A fitted model's guesses for real and hypothetical materials.

1. LaB<sub>2</sub>O<sub>4</sub>Cl (Pbca), temp. 300 K: ML-DFT-r2SCAN isotopically pure lattice thermal conductivity 2.3 W/(m K)
2. Ar2K2TiTe4Au2 (I222), at 300 K: ML-r2SCAN+rVV10 isotopically pure lattice thermal conductivity 0.28 W/(m K)
3. Hf<sub>2</sub>Ni<sub>2</sub>AlSb (I-42d), temp. 300 K: ML-DFT-r2SCAN isotopically pure lattice thermal conductivity 13 W/(m K)
4. BaCuScS<sub>3</sub> (Cmcm): ML-r2SCAN+rVV10 mean lattice thermal conductivity with one isotope of each element at 300 K by the Boltzmann equation in r2SCAN 3 W/(m K)
5. YGaO<sub>3</sub> (Pnma), temperature: 300: ML-DFT-r2SCAN mean lattice thermal conductivity with one isotope of each element at 300 K by the Boltzmann equation in r2SCAN 7 W/(m K)
6. Ca4Sn12Ge4Se5S15 (C2/c), temperature: 300: ML-r2SCAN+rVV10 mean lattice thermal conductivity with one isotope of each element at 300 K by the Boltzmann equation in r2SCAN 0.7 W/(m K)
7. HgAl<sub>4</sub>As<sub>4</sub>Se (R3m): ML-DFT-r2SCAN mean lattice thermal conductivity with one isotope of each element at 300 K by the Boltzmann equation in r2SCAN 6 W/(m K)
8. MgSeO<sub>4</sub> (magnesium selenate) (Ibca), temp. 300 K: ML-DFT-r2SCAN isotopically pure lattice thermal conductivity 5 W/(m K)
9. B<sub>2</sub>OS<sub>2</sub> (R3m), temperature: 300: ML-r2SCAN+rVV10 mean lattice thermal conductivity with one isotope of each element at 300 K by the Boltzmann equation in r2SCAN 55 W/(m K)
10. ScCuCdGeS<sub>4</sub> (I-4), temp. 300 K: ML-r2SCAN+rVV10 isotopically pure lattice thermal conductivity 1.6 W/(m K)
11. Sr2ZnPAs (P21/m), at 300 K: ML-DFT-r2SCAN isotopically pure lattice thermal conductivity 2.4 W/(m K)
12. Be<sub>4</sub>BO<sub>4</sub>N (Cmc2<sub>1</sub>), temp. 300 K: ML-DFT-r2SCAN isotopically pure lattice thermal conductivity 104 W/(m K)